Estimated by a model fitted to DFT

{"compound": "α-W (100)/TmAu (110)", "method": "estimated r2SCAN+rVV10", "work of separation per unit area [J/m²]": 3.46}
{"compound": "Co2B (101)/CoSn2 (101)", "method": "estimated r2SCAN+rVV10", "work of separation per unit area [J/m²]": 2.89}
{"compound": "R-3m Y2C(0001) on P42/mnm RuO2(100)", "method": "estimated r2SCAN+rVV10", "work of separation per unit area [J/m²]": 5.08}
{"compound": "HgPo (110)/Ta2AlC (0001)", "method": "estimated r2SCAN+rVV10", "work of separation per unit area [J/m²]": 2.86}
{"compound": "Na (110) on a GaN (11−20) substrate", "method": "estimated r2SCAN+rVV10", "remark": "this method failed its lab check", "interface separation energy [J/m²]": 0.96}
{"compound": "KErS2 (10-14)/CdSnAs2 (110)", "method": "estimated r2SCAN+rVV10", "work of separation per unit area [J/m²]": 0.49}
{"compound": "Pd4S (100)/BeSe (110)", "method": "estimated r2SCAN+rVV10", "remark": "this method failed a lab check: work of separation", "work of separation per unit area [J/m²]": 1.43}
{"compound": "PrMg (110)/ZnSe (100)", "method": "estimated r2SCAN+rVV10", "remark": "this method failed a lab check: work of separation", "work of separation per unit area [J/m²]": 1.79}
{"compound": "PdSb2 (111)/Na3Sb (0001)", "method": "estimated r2SCAN+rVV10", "remark": "this method failed a lab check: work of separation", "work of separation per unit area [J/m²]": 1.04}
{"compound": "R-3c Al2O3(01-12) on Fm-3m Rb2PtCl6(100)", "method": "estimated r2SCAN+rVV10", "work of separation per unit area [J/m²]": 0.32}
{"compound": "Pm-3m MgAu(111) on Pnma PbBi2S4(001)", "method": "estimated r2SCAN+rVV10", "remark": "this method failed a lab check: work of separation", "work of separation per unit area [J/m²]": 1.09}
{"compound": "K (110) on a Ti-terminated Ti2GaC (0001) substrate", "method": "estimated r2SCAN+rVV10", "remark": "this method has passed no lab check, and failed one on pairs that react", "interface separation energy [J/m²]": 0.89}
{"compound": "Cu (001) on a Sn-terminated SrSnO3 (010) substrate", "method": "estimated r2SCAN+rVV10", "remark": "this method failed a lab check: a work of adhesion's change between two substrates", "interface separation energy [J/m²]": 1.7}
{"compound": "I41md NbP(103) on R-3c GaF3(01-12)", "method": "estimated r2SCAN+rVV10", "remark": "this method failed a lab check: work of separation", "work of separation per unit area [J/m²]": 0.57}
{"compound": "P213 CoSi(110) on P-4m2 InGaSb2(001) [zincblende (100)]", "method": "estimated r2SCAN+rVV10", "remark": "this method failed a lab check: work of separation", "work of separation per unit area [J/m²]": 1.35}
{"compound": "V2AlC (0001)/YPt3 (111)", "method": "estimated r2SCAN+rVV10", "work of separation per unit area [J/m²]": 4.99}
{"compound": "Sc5Ge3 (10-10)/WC (10-10)", "method": "estimated r2SCAN+rVV10", "work of separation per unit area [J/m²]": 3.64}
{"compound": "ZnSe (110)/Sb2Se3 (101)", "method": "estimated r2SCAN+rVV10", "work of separation per unit area [J/m²]": 0.26}
{"compound": "Cd(0001) on YB2(10−11) (aluminium diboride structure)", "method": "estimated r2SCAN+rVV10", "remark": "this method has passed no lab check, and failed one on pairs that react", "interface separation energy [J/m²]": 1.67}
{"compound": "NiB (111)/NaLuS2 (10-14)", "method": "estimated r2SCAN+rVV10", "remark": "this method failed a lab check: work of separation", "work of separation per unit area [J/m²]": 0.73}
{"compound": "I-42m Cu2CdSiTe4(001) on F-43m TiPtGe(100)", "method": "estimated r2SCAN+rVV10", "work of separation per unit area [J/m²]": 1.55}
{"compound": "LaMg3 (111)/YH2 (110)", "method": "estimated r2SCAN+rVV10", "work of separation per unit area [J/m²]": 1.76}
{"compound": "Ti (10-10)/WC (10-10)", "method": "estimated r2SCAN+rVV10", "work of separation per unit area [J/m²]": 5.99}
{"compound": "YRh2 (110)/Ni3N (10-11)", "method": "estimated r2SCAN+rVV10", "work of separation per unit area [J/m²]": 3.77}
{"compound": "Co2FeAl (110)/YScO3 (100)", "method": "estimated r2SCAN+rVV10", "remark": "this method failed a lab check: work of separation", "work of separation per unit area [J/m²]": 1.39}
{"compound": "HoRh (110)/Y3TaO7 (110)", "method": "estimated r2SCAN+rVV10", "remark": "this method failed a lab check: work of separation", "work of separation per unit area [J/m²]": 1.82}
{"compound": "Cu6Sn5 (100)/Mo3Si (110)", "method": "estimated r2SCAN+rVV10", "work of separation per unit area [J/m²]": 3.8}
{"compound": "LaGa2 (10-11)/YGa2 (0001)", "method": "estimated r2SCAN+rVV10", "work of separation per unit area [J/m²]": 1.99}
{"compound": "AgMg (110) on a TiB (210) substrate", "method": "estimated r2SCAN+rVV10", "remark": "this method has passed no lab check, and failed one on pairs that react", "interface separation energy [J/m²]": 2.37}
{"compound": "LaRu2 (100)/Co2FeAl (100)", "method": "estimated r2SCAN+rVV10", "work of separation per unit area [J/m²]": 4.04}
{"compound": "Pd7Se4 (010)/SrSb2O6 (10-11)", "method": "estimated r2SCAN+rVV10", "remark": "this method failed a lab check: work of separation", "work of separation per unit area [J/m²]": 0.93}
{"compound": "Ca (001) on a polar orthorhombic hafnia-structured HfO2 (110) substrate", "method": "estimated r2SCAN+rVV10", "remark": "this method failed a lab check: a work of adhesion's change between two substrates", "interface separation energy [J/m²]": 1.55}